Surrogate-model predictions

* LiZn(100) (Fd3̄m)/CaNb₂O₄(100) (Pbcm) interface: ML-r2SCAN+rVV10 (remark: this method failed a lab check: work of separation) work of separation 1.25 J/m²
* Pt(100) (Fm3̄m)/CuI(101̄0) (P6₃mc) interface: ML-r2SCAN+rVV10 (remark: this method failed a lab check: work of separation) work of separation 1.75 J/m²